Estimates for ideal, clean interfaces

1. cubic NdMg2 (110)/cubic RbCaF3 (110): surrogate r2SCAN+rVV10 (remark: this method failed a lab check: work of separation) ideal work of separation (W_sep) 1.06 J/m^2
2. tetragonal MnAl (001)/cubic SrTl (100): surrogate r2SCAN+rVV10 ideal work of separation (W_sep) 2.24 J/m^2
3. Ni (111) on a ZrO2-terminated cubic perovskite-type BaZrO3 (001) substrate: surrogate r2SCAN+rVV10 (remark: this method failed a lab check: a work of adhesion's change between two substrates) separation work 1.53 J/m^2
4. cubic V (110)/hexagonal NiSb (10-11): surrogate r2SCAN+rVV10 ideal work of separation (W_sep) 3.68 J/m^2
5. tetragonal Ba3SiO5 (112)/cubic InAs (110): surrogate r2SCAN+rVV10 ideal work of separation (W_sep) 0.49 J/m^2
6. monoclinic MoO2 (010)/orthorhombic MgNb2O6 (100): surrogate r2SCAN+rVV10 (remark: this method failed a lab check: work of separation) ideal work of separation (W_sep) 0.81 J/m^2
7. hexagonal Co (10-10)/hexagonal Mg (0001): surrogate r2SCAN+rVV10 ideal work of separation (W_sep) 2.78 J/m^2
8. Fm-3m Cu(110) on Fm-3m K2S(110): surrogate r2SCAN+rVV10 (remark: this method failed a lab check: work of separation) ideal work of separation (W_sep) 1.04 J/m^2
9. cubic NbO (100)/cubic Cs (100): surrogate r2SCAN+rVV10 ideal work of separation (W_sep) 1.29 J/m^2
10. cubic CaSe (100)/trigonal BaZnO2 (01-12): surrogate r2SCAN+rVV10 ideal work of separation (W_sep) 1.18 J/m^2
11. cubic TiIr3 (100)/tetragonal TiAl (001): surrogate r2SCAN+rVV10 ideal work of separation (W_sep) 7.49 J/m^2
12. hexagonal TaB2 (0001)/monoclinic HfTe3 (001): surrogate r2SCAN+rVV10 ideal work of separation (W_sep) 1.92 J/m^2
13. P-6m2 TaN(11-20) on R-3m YOF(01-12): surrogate r2SCAN+rVV10 (remark: this method failed a lab check: work of separation) ideal work of separation (W_sep) 1.44 J/m^2
14. cubic NbN (100)/cubic Li (111): surrogate r2SCAN+rVV10 ideal work of separation (W_sep) 1.8 J/m^2
15. R-3m CdCN2(11-20) on Pca21 ZrO2(210): surrogate r2SCAN+rVV10 ideal work of separation (W_sep) 1.39 J/m^2
16. hexagonal ScTe (10-11)/cubic VTc (100): surrogate r2SCAN+rVV10 ideal work of separation (W_sep) 3.73 J/m^2
17. cubic Co (100)/triclinic Mg2V2O7 (010): surrogate r2SCAN+rVV10 (remark: this method failed a lab check: work of separation) ideal work of separation (W_sep) 1.57 J/m^2
18. hexagonal WB2 (10-12)/orthorhombic BiTi8O7 (010): surrogate r2SCAN+rVV10 ideal work of separation (W_sep) 2.49 J/m^2
19. monoclinic Pt3Si (10-1)/cubic Rh2P (110): surrogate r2SCAN+rVV10 ideal work of separation (W_sep) 3 J/m^2
20. Co (0001) on a Ti-terminated 211 MAX-type Ti2AlN (0001) substrate: surrogate r2SCAN+rVV10 (remark: this method has passed no lab check, and failed one on pairs that react) separation work 5.26 J/m^2
21. hexagonal Pt2B (0001)/rhombohedral Bi (0001): surrogate r2SCAN+rVV10 ideal work of separation (W_sep) 1.64 J/m^2
22. orthorhombic Pd3B (001)/cubic TbMg (110): surrogate r2SCAN+rVV10 ideal work of separation (W_sep) 3.41 J/m^2
23. Cmcm Hf3AlN(001) on Fm-3m Pt(111): surrogate r2SCAN+rVV10 ideal work of separation (W_sep) 5.27 J/m^2
24. orthorhombic TiSi (210)/cubic V3Sb (100): surrogate r2SCAN+rVV10 ideal work of separation (W_sep) 3.73 J/m^2